Estimates, from a fitted model

# ML-estimated band gap [electron volts]
LiYS2 (R-3m) = 3.59
Ba$_{2}$HgSe$_{3}$ = 1.97
Mg$_{3}$Sb$_{4}$S$_{9}$ = 1.87
Ca$_{0.75}$Ba$_{0.25}$O = 5.49
Ta$_{0.99}$Nb$_{0.01}$O$_{2}$F = 4.03
P0.04Mo0.96O3 = 2.72
STeO$_{4}$ = 4.00
AgBi$_{0.1}$Sb$_{0.9}$S$_{2}$ = 1.63